# Machine-learning estimates for materials that may not exist (not simulated directly)

Q: What does ML-r²SCAN give for the Y5As2O10Br (131) surface [C2/m] (from the bulk band edges)?
A: The VBM depth below vacuum is 5.68 eV.

Q: What does ML-HSE give for the KCeS2 (10-14) surface [R-3m] (from the bulk band edges)?
A: The VBM depth below vacuum is 4.31 eV.

Task: estimate the ML-r2SCAN+rVV10 result for the KAgSnTe2 (201) surface [Pnma] (from the bulk band edges).
Answer: VBM depth below vacuum 4.17 eV

Task: estimate the ML-r2SCAN+rVV10 result for the TlYO2 (10-14) surface [R-3m] (from the bulk band edges).
Answer: VBM depth below vacuum 4.30 eV

Q: What does ML-r²SCAN give for the ZnSe2 (110) surface [Pnnm] (from the bulk band edges)?
A: The VBM depth below vacuum is 5.24 eV.

Task: estimate the ML-HSE result for the (101) surface of Ba3Y2S6 [I4/mmm] (from the bulk band edges).
Answer: VBM depth below vacuum 5.02 eV

Task: estimate the ML-r2SCAN+U result for the CsMoTcO7 (210) surface [Pmn2_1] (from the bulk band edges).
Answer: VBM depth below vacuum 7.98 eV

Task: estimate the ML-HSE result for the SrI2 (001) surface [Pnma] (from the bulk band edges).
Answer: VBM depth below vacuum 6.55 eV

Task: estimate the ML-HSE result for the CoZnO2 (110) surface [Pmc2_1] (from the bulk band edges).
Answer: VBM depth below vacuum 6.30 eV

Q: What does ML-HSE give for the Sr8Hf3Sb4O24 (112) surface [I4/mmm] (from the bulk band edges)?
A: The VBM depth below vacuum is 6.03 eV.

Task: estimate the ML-r²SCAN result for the (121) surface of Ba2Pu2O7 [Imma] (from the bulk band edges).
Answer: VBM depth below vacuum 4.78 eV

Task: estimate the ML-HSE result for the (102) surface of Mg2OS [I-42d] (from the bulk band edges).
Answer: VBM depth below vacuum 6.63 eV